Estimates, from a fitted model

For each compound: ML-estimated formation enthalpy [eV/atom]; ML-estimated volume per atom [Å³]; ML-estimated microhardness [GPa]
NBr 0.23 28 0.54
Ba<sub>3</sub>GeF<sub>8</sub> -3.7 17.7 2.42
GaClO -1.9 18.5 3.17
Cl<sub>9</sub>Cs<sub>3</sub>Tb<sub>2</sub> -2.6 32 0.70
Li<sub>10</sub>Ga<sub>3</sub>H<sub>19</sub> -0.24 9.3 2.88
Rb<sub>2</sub>CsPO<sub>4</sub> -2.5 19.6 1.76
Sb<sub>2</sub>Ge<sub>4</sub>Te<sub>7</sub> -0.19 29 0.97
V(IB<sub>3</sub>)<sub>2</sub> -0.36 13.4 11.9
KBe 0.23 33 0.84
Bi<sub>3</sub>OsO<sub>7</sub> -1.2 14.4 4.89
Tb<sub>2</sub>Ni<sub>2</sub>Si -0.67 18.2 6.2
beryllium phosphide -0.49 12.8 9.0
cesium selenide -1.3 44 0.401
Na2PtCl4 -1.5 25 0.88
BrFeO<sub>4</sub> -0.53 14.3 3.19
CaSiCl6 -1.9 27 1.21